## amorphous Si27.9Y11.4O36.4N24.3
an ML model of a learned potential results
specific mass: 3.52 g/cm³

## Tl contact on Ga2AsSb(001)
ML-DFT (r2SCAN) results
interfacial energy σ: 0.54 J/m²

## Lu3NbO7 in No. 8, neutral vacancy on the niobium sublattice, Nb-rich chemical potentials
ML-DFT (r2SCAN) results
defect formation energy: 15.08 eV

## crystalline Mo3HfN4/a-SiO2 gate stack
ML-DFT (r2SCAN) results
remark: a learned potential made the glass
unrelaxed interfacial separation energy per unit area: 1.08 J/m²

## K2CdO2 in Pbcn
ML-DFT (r2SCAN) results
remark: without LO-TO splitting
highest-frequency Γ mode without LO–TO splitting: 480 cm⁻¹

## amorphous phosphorus-carbon (81 at.% P and 19 at.% C, ρ = 2.368 g/cm³)
ML-r2SCAN+rVV10 results
remark: a learned potential made the glass
modulus of elasticity in tension: 101 GPa

## CaSi contact on InAlP2(001)
ML-DFT (r2SCAN) results
interfacial energy σ: -0.53 J/m²

## Fe3Ga in No. 221, Ga_Fe + Fe_Ga antisite pair, charge: 0
ML-DFT (r2SCAN) results
close anti-site pair energy: 1.04 eV